Sr2FePd3Ga4 (C2/c) was studied in ML-r2SCAN, where its VLT (10 nm film) equals 31.3 %.

monoclinic Ag10 As1 Cu3 La11 Ni2 (Cm, No. 8) was studied in ML-r2SCAN, where its VLT (10 nm film) equals 34.2 %.

Fe7Ge2Sb9 (Pbam) was studied in ML-r²SCAN+rVV10, where its VLT (10 nm film) equals 18.3 %.

Within ML-r2SCAN, Y2AlAu2 (C2/m) is found to have a VLT (10 nm film) of 37.1 %.

Within ML-r2SCAN, rhombohedral Ca1 La3 Pd3 (R-3, No. 148) is found to have a VLT (10 nm film) of 37.5 %.

Within ML-r2SCAN, cubic Ag4 In1 Sr1 (F-43m, No. 216) is found to have a VLT (10 nm film) of 22.7 %.

La2YSi2 (P4/mbm) was studied in ML-r2SCAN, where its VLT (10 nm film) equals 25.3 %.

Sc3PdRhIn3 (P-6) was studied in ML-r2SCAN, where its VLT (10 nm film) equals 27.9 %.

Within ML-r2SCAN, Ca2Mg9Sn (C2) is found to have a VLT (10 nm film) of 23.3 %.

cubic Au1 Pt1 Sb1 (F-43m, No. 216) was studied in ML-r2SCAN, where its VLT (10 nm film) equals 34.6 %.

Within ML-r2SCAN, tetragonal Au21 Mg4 Pd3 Sc6 (P4/mmm, No. 123) is found to have a VLT (10 nm film) of 30.8 %.

Within ML-r2SCAN, Sc3PtIn3 (P63/mmc) is found to have a VLT (10 nm film) of 27.8 %.

tetragonal Ge1 O1 Pd1 Sb1 (P4/nmm, No. 129) was studied in ML-r2SCAN, where its VLT (10 nm film) equals 26.2 %.

Within ML-r2SCAN, Ba4ZnGaPd6 (P-3m1) is found to have a VLT (10 nm film) of 38.5 %.

Within ML-r2SCAN, hexagonal Ga2 Mg3 Ti3 (P-62m, No. 189) is found to have a VLT (10 nm film) of 23.9 %.

Within ML-r2SCAN, orthorhombic Bi2 In4 Pt1 (Amm2, No. 38) is found to have a VLT (10 nm film) of 15.2 %.